Actually the ML-estimated energy gap of V₀.₀₈₆Zn₁.₁₆Sn₀.₉₉As₁.₆₃₄O₄ [I4̄] is 2.60 electron volts.
MnIn₂CdS₅ is characterized by an ML-estimated band gap of 1.87 eV.